Properties predicted by machine learning for known or invented materials:

We ran ML-r²SCAN on orthorhombic InRuIrSc in Pmmm and found that its formation energy is -0.6 eV atom⁻¹. We ran ML-r²SCAN on tetragonal Rh8Co12Al15Mn5 in P4/nmm and found that its plasma frequency ωp is 3.3 eV. When triclinic Ba2Mn(PO4)2·2H2O in P-1 is calculated with ML-r2SCAN+U and HSE06, the static k value is 9. We ran ML-r²SCAN on TiMo3C4 in Pma2 and found that its plasma frequency ωp is 3.1 eV.